Fm-3m NdSe(100) on P42/mbc PdSe(100) by ML-r2SCAN+rVV10 with HSE06 band edges (remark: this method failed a lab check; 4f levels left out) → electron barrier 0.13 eV
LaI3O9 (space group No. 14), Sm_La center by ML-DFT-HSE06 (remark: further charges may be stable; 4f levels left out) → transition level above valence band (0/-1) 3.76 eV
Ba3BN3 (space group No. 19), T/K = 300 by ML-DFT-r2SCAN → isotopically pure lattice thermal conductivity 1.12 W/(m K)
W2Nb3S10 (space group No. 164) by ML-DFT-r2SCAN → plasma frequency 1.86 eV
Si (001) covered by Nb3Ga2, with interfacial La by ML-r2SCAN with HSE06 band edges (remark: this method failed a lab check) → electron barrier 0.25 eV
Mn2SiSe4 (space group No. 11) by ML-r2SCAN+rVV10 → hole mass 0.86 m_e
KLaW2O8 (space group I-4) by ML-DFT-r2SCAN → mean electron effective mass 2.8 electron masses
Au2PdScSr4O9 (space group No. 130) by ML-DFT-r2SCAN → plasma frequency 1.44 eV
Ca4TeO7 (space group No. 216) by ML-DFT-r2SCAN → mean electron effective mass 0.53 electron masses
InY3Po2 (space group No. 51), (221) surface plane by ML-r2SCAN+D4 → work function 3.54 eV
Pb15AuTe24 (space group P1), (201) surface by ML-DFT-r2SCAN → work function 4.94 eV
LaIn2Ge (space group P4/mmm) by ML-DFT-r2SCAN → resistivity at 300 K 23.8 μΩ cm